Estimated by a model fitted to DFT

* quartz-type GeO2, Al replacing a Ge atom next to Cl on the O site: surrogate HSE06 binding energy (positive if they attract) (Fermi level at the conduction band's bottom) 1.02 eV
* alpha-Ge, nearest-neighbour configuration of O occupying one Ge site and substitutional Sn on the Ge site: estimated HSE06 binding energy (positive if they attract) (between neutral defects) 0.65 eV